Predictions of a model fitted to DFT for real and hypothetical materials (not calculations)

[ML-r²SCAN+rVV10] C10H14ClN5O4 (P21/m), (20-1)-oriented surface: surface energy = 0.16 J/m2